# Neural-network predictions for real and hypothetical materials (not first-principles results)

With ML-r2SCAN shifted to the HSE06 gap, we obtain for Sr₂Y₂Ti₄O₁₃ (space group C2/c) a long-wavelength refractive index of 2.15.
With ML-r2SCAN+rVV10 shifted to the HSE06 gap, we obtain for C₇H₁₁BrN₂O₂S (space group P1̄) a long-wavelength refractive index of 1.75.
Calculations on Ac₃Np₂N₅S₂ (space group I4/mmm) with ML-r2SCAN shifted to the HSE06 gap + spin-orbit coupling yield a long-wavelength refractive index of 2.88.
With ML-r2SCAN+rVV10 shifted to the HSE06 gap, we obtain for TaOF3 (space group Aem2) a long-wavelength refractive index of 1.73.
Calculations on Sr₂PdWO₆ (space group Fm3̄m) with ML-r2SCAN+U shifted to the HSE06 gap yield a long-wavelength refractive index of 2.28.
With ML-r2SCAN shifted to the HSE06 gap, we obtain for Fr₅Li₃Ga₆H₂₆ (space group R3̄m) a long-wavelength refractive index of 1.75.
With ML-r2SCAN shifted to the HSE06 gap + spin-orbit coupling, we obtain for K₂NaGaP₂ (space group Ibam) a long-wavelength refractive index of 2.50.
With ML-r2SCAN shifted to the HSE06 gap, we obtain for Rh₃Si₂O₇(OH)₃ (space group P1̄) a long-wavelength refractive index of 2.03.
With ML-r2SCAN+rVV10 shifted to the HSE06 gap, we obtain for Sr₂GaAlTe₅ (space group Cmc2₁) a long-wavelength refractive index of 2.86.
With ML-r2SCAN shifted to the HSE06 gap, we obtain for InZrTaO₆ (space group P3̄1c) a long-wavelength refractive index of 2.08.
Calculations on Ba6Bi2AsN (space group C2) with ML-r2SCAN+rVV10 shifted to the HSE06 gap yield a long-wavelength refractive index of 3.02.
Calculations on TiLuO4 (space group C2/m) with ML-r2SCAN+U shifted to the HSE06 gap yield a long-wavelength refractive index of 2.04.
With ML-r2SCAN shifted to the HSE06 gap, we obtain for Pb₂VO₂(CaO₃)₂Cl (space group P2₁) a long-wavelength refractive index of 2.00.
Calculations on LaScO₄ (space group P2₁/c) with ML-r2SCAN+U shifted to the HSE06 gap yield a long-wavelength refractive index of 1.98.
With ML-r2SCAN shifted to the HSE06 gap, we obtain for B₂S₃ (space group P2₁/m) a long-wavelength refractive index of 2.40.
Calculations on C₁₂H₁₁BrN₄O (space group P1̄) with ML-r2SCAN+rVV10 shifted to the HSE06 gap yield a long-wavelength refractive index of 1.82.
Calculations on YU3H4Br2Cl6 (space group C2) with ML-r2SCAN+rVV10 shifted to the HSE06 gap yield a long-wavelength refractive index of 2.10.
Calculations on K2AuI2F2 (space group Fmmm) with ML-r2SCAN+rVV10 shifted to the HSE06 gap yield a long-wavelength refractive index of 2.24.
Calculations on Mg₈TeSe₇ (space group F4̄3m) with ML-r2SCAN shifted to the HSE06 gap yield a long-wavelength refractive index of 2.11.
Calculations on Ca₇Ta₈O₂₇ (space group Pm3̄m) with ML-r2SCAN shifted to the HSE06 gap yield a long-wavelength refractive index of 2.04.
With ML-r2SCAN+U shifted to the HSE06 gap, we obtain for BaMn(SO₄)₂ (space group C2/m) a long-wavelength refractive index of 1.61.
With ML-r2SCAN+rVV10 shifted to the HSE06 gap, we obtain for C₁₃H₁₉Cl₃O₅ (space group Cmmm) a long-wavelength refractive index of 1.63.
Calculations on Rb₂KEuF₆ (space group P2₁/c) with ML-r2SCAN shifted to the HSE06 gap yield a long-wavelength refractive index of 1.374.
Calculations on RbSc(HPO₄)₂ (space group P2₁/m) with ML-r2SCAN shifted to the HSE06 gap yield a long-wavelength refractive index of 1.593.